Estimates, from a fitted model

# ML-estimated bulk modulus [GPa]; ML-estimated Debye temperature Θ_D [kelvin]; ML-estimated atomic volume [Å³]
Ga$_{3}$O$_{12}$Pr$_{2}$Y$_{3}$: 142 461 13.9
O$_{5}$P$_{2}$Si: 17.8 353 15.0
GaIrS$_{4}$: 75 310 18.2
Cl$_{4}$IrLiNO$_{3}$: 16.3 178 19.2
MgGe2: 54 302 21
Be0.5Zn0.5Al2O4: 222 849 8.9
Y3Mn2Zn2Os2: 106 273 19.1
CoCrNiSn: 160 314 13.6
KCl$_{0.99}$Br$_{0.01}$: 18.0 229 31
F$_{4}$NiRb$_{2}$: 45.5 313 16.5
Y$_{0.01}$Ho$_{0.99}$S: 99 264 20
IrRu4: 321 497 13.6
CNb$_{2}$Tl: 169 342 15.8
Ni$_{0.74}$Cu$_{0.26}$: 173 429 11.1
Ti$_{3}$GeC$_{1.7}$N$_{0.3}$: 191 695 12.2
NaCr4As4BiO18: 92 456 12.5